Crystal & Symmetry & Method & Result \\
\hline
La2GaAl & P21/m & ML-r2SCAN, quasi-harmonic to first order & mean linear thermal expansion coefficient at room temperature from r2SCAN 11.5 ppm/°C \\
HfCdB & P-3m1 & ML-r2SCAN, quasi-harmonic to first order & mean linear thermal expansion coefficient at room temperature from r2SCAN 10.4 ppm/°C \\
NiSO4 & Pnma & ML-r2SCAN+U & α_V/3 at room temperature 12.0 ppm/°C \\
ScAlSiO5 & P4bm & ML-r2SCAN, quasi-harmonic to first order & mean linear thermal expansion coefficient at room temperature from r2SCAN 3.6 ppm/°C \\
YHfMg2Cd6O11 & Cm & ML-r2SCAN+U & α_V/3 at room temperature 10.3 ppm/°C \\
Ba3Zn2Al4 & P-6m2 & ML-r2SCAN & α_V/3 at room temperature 16.0 ppm/°C \\
MgSe & P63mc & ML-r2SCAN+rVV10, quasi-harmonic to first order & mean linear thermal expansion coefficient at room temperature from r2SCAN 5.1 ppm/°C \\
Cs4Pa3UO12 & Im-3m & ML-r2SCAN, quasi-harmonic to first order & mean linear thermal expansion coefficient at room temperature from r2SCAN 8.7 ppm/°C \\
Ca9Ge5 & P63/m & ML-r2SCAN & α_V/3 at room temperature 15.3 ppm/°C \\
ScZn2 & Imma & ML-r2SCAN, quasi-harmonic to first order & mean linear thermal expansion coefficient at room temperature from r2SCAN 15.1 ppm/°C \\
GaIn3P4 & P-43m & ML-r2SCAN & α_V/3 at room temperature 5.2 ppm/°C \\
W5IrC4 & P-6m2 & ML-r2SCAN & α_V/3 at room temperature 4.4 ppm/°C \\
CuAuGa2 & Cmce & ML-r2SCAN, quasi-harmonic to first order & mean linear thermal expansion coefficient at room temperature from r2SCAN 18.5 ppm/°C \\
Sr3Hf2W3O16 & Cmcm & ML-r2SCAN & α_V/3 at room temperature 5.5 ppm/°C \\
CaGe2O5 & Cmce & ML-r2SCAN & α_V/3 at room temperature 8.7 ppm/°C \\
CsGaTe2 & C2/c & ML-r2SCAN+rVV10, quasi-harmonic to first order & mean linear thermal expansion coefficient at room temperature from r2SCAN 26.1 ppm/°C \\
Ti5Si4 & P41212 & ML-r2SCAN, quasi-harmonic to first order & mean linear thermal expansion coefficient at room temperature from r2SCAN 8.1 ppm/°C \\
V3P2 & P4/mbm & ML-r2SCAN & α_V/3 at room temperature 9.0 ppm/°C \\
TiTaN2 & P63/mmc & ML-r2SCAN, quasi-harmonic to first order & mean linear thermal expansion coefficient at room temperature from r2SCAN 6.4 ppm/°C \\
CaZn2Ga3 & P41 & ML-r2SCAN, quasi-harmonic to first order & mean linear thermal expansion coefficient at room temperature from r2SCAN 19.0 ppm/°C \\
Cu6Ge5 & C2/c & ML-r2SCAN, quasi-harmonic to first order & mean linear thermal expansion coefficient at room temperature from r2SCAN 17.8 ppm/°C \\
YbCuSi & P63/mmc & ML-r2SCAN, quasi-harmonic to first order & mean linear thermal expansion coefficient at room temperature from r2SCAN 12.0 ppm/°C \\
Hf2CuSb3 & P-4m2 & ML-r2SCAN, quasi-harmonic to first order & mean linear thermal expansion coefficient at room temperature from r2SCAN 11.6 ppm/°C \\
HfZrO4 & P-1 & ML-r2SCAN & α_V/3 at room temperature 6.0 ppm/°C \\